None of the values below was calculated or measured; each is a machine-learned estimate of what the named method would yield. Some random noise has been added.

The surrogate r2SCAN prediction for the segregation energy (dopant energy at the best interface site minus that inside the semiconductor) of Mo at an interstitial site at the interface between Pt3Si (cementite type) and Ge(111) (remark: an idealized interface) is -2.5 eV.
In this work, the solute segregation energy (energy with the dopant at its preferred interface site less that with it in the semiconductor) for an extra Au atom between lattice sites at the interface of BeAu on Si(001) (remark: an idealized interface) at the surrogate r2SCAN level is -2.3 eV.
The short answer is that the surrogate r2SCAN best-site segregation energy for the Ni3Si/Ge(110) heterointerface hosting an extra Mo atom between lattice sites (remark: an idealized interface) is -2.5 eV.
For a single Bi atom replacing Si at the interface between Ta (bcc) and Si(110) (remark: an idealized interface), the segregation energy at the surrogate r2SCAN level of theory is -1.4 eV.
What does surrogate r2SCAN give for the solute segregation energy (energy with the dopant at its preferred interface site less that with it in the semiconductor) of the HfRu (relaxed from COD 1538250)/Si(110) interface with substitutional Sn on the Si site (remark: an idealized interface)? -0.6 eV.
Method: surrogate r2SCAN; property: energy of segregation (dopant at the optimal interface site minus dopant in the semiconductor); structure: one Zr atom in an interstitial position at the interface of Si(111) with an overlayer of Bi (remark: an idealized interface); value: -1.1 eV.
For S on a host lattice site at the Ge(001) face beneath a layer of LaS (relaxed from COD 1539531) (remark: an idealized interface), the bulk-to-interface segregation energy at the surrogate r2SCAN level of theory is -2.56 eV.
